Estimated by a model fitted to DFT

* ferroelectric orthorhombic HfO₂, O–Si complex (O_Hf–Si_Hf): surrogate HSE06 hybrid DFT (remark: shallow levels aren't counted) (4-/5-) level relative to the valence band maximum 5.29 eV
* 4H-SiC, Na–Si complex (Naᵢ–Siᵢ): ML-HSE06 hybrid DFT (remark: shallow levels aren't counted) (+/0) level relative to the valence band maximum 2.27 eV